Estimates, from a fitted model

For each compound: ML-estimated polycrystalline bulk modulus [GPa]; ML-estimated linear thermal expansion coefficient [10⁻⁶/K]
ordered Rb0.5Na1.5Se: 22.9 31.5
Ti0.8Ta0.2C0.98: 260 7.8
Tm4Zn3O9: 145 8.4
SrGd2Fe2O7: 160 10.4
Ta3Nb3V3W4: 232 6.4
MgBa2O3: 81 13.5
Sr2Ti2Cu2NiS2: 74 13.9
MgZr2: 72 10.5
Nb3Te3N: 79 11.0
MoSnN2 (No. 187): 157 7.5
LaRu2S2: 119 12.3
GdFeS3 (No. 62): 81 13.2
Pb0.95Ba0.05F2: 59 26.6
Fmmm BaFe1.9Mo0.1As2: 72 13.7
CuRh0.99Mn0.01O2: 180 4.9
Ru3NiN8: 280 6.7
Hf2C (No. 136): 174 5.9
Ta1.7V0.3H0.94: 205 8.1
Gd4Pd0.1Mg1.9: 37.9 15.5
LiScGa2F10: 54 12.3
CdSnSb2: 47.9 5.8
Sr2FeReSe6: 52 14.7
ErMnSe3: 60 12.7
CuSr2S3 (No. 62): 58 14.8
Cr2SiTe3Se2: 37.4 11.7
Eu3DyO6: 135 8.4
La3As5: 68 12.7
SrMg (No. 221): 20.3 21.2
RbEu(FeP)4: 62 16.3
Nb0.2716Ta0.6984Sb2: 114 9.2
Na4Ce: 9.2 45.8
Ba2Ni0.06Zn0.94V2HO9: 70 12.5